Predictions of a model fitted to DFT (not simulated directly)

- PdGa₂S₄ bilayer: ML-r2SCAN+rVV10 (remark: this method failed a lab check) work of adhesion 0.31 J/m²
- CrCu₂Se₄ bilayer: ML-r2SCAN+rVV10 (remark: this method failed a lab check) work of adhesion 0.35 J/m²
- Mn₂ZrSe₄ bilayer: ML-r2SCAN+rVV10 (remark: this method failed a lab check) work of adhesion 0.33 J/m²
- AcGeSe bilayer: ML-r2SCAN+rVV10 (remark: this method failed a lab check) work of adhesion 0.32 J/m²
- ScCl₃ bilayer: ML-r2SCAN+rVV10 (remark: this method failed a lab check) work of adhesion 0.16 J/m²
- Lu₂SiI₂ bilayer: ML-r2SCAN+rVV10 (remark: this method failed a lab check) work of adhesion 0.24 J/m²
- NbTiTe₄ bilayer: ML-r2SCAN+rVV10 (remark: this method failed a lab check) work of adhesion 0.37 J/m²
- FeI₂ bilayer: ML-r2SCAN+rVV10 (remark: this method failed a lab check) work of adhesion 0.22 J/m²